# A fitted model's guesses for known or invented materials

Task: estimate the ML-r2SCAN result for the dilute limit of Hf doping in Ag (elemental silver).
Answer: heat of solution from its element 0.55 eV

Q: What does ML-r2SCAN give for the a-ZrO2/V3Sc interface (remark: a learned potential made the glass; this method failed a lab check)?
A: The effective work function is 3.66 eV.

Q: What does ML-r2SCAN+rVV10 give for BaEuNiCu (P-1)?
A: The shear modulus is 11.2 GPa.

Q: What does ML-HSE06 give for Rb2AuAsSe4 (I-4)?
A: The formation energy is -0.62 eV per atom.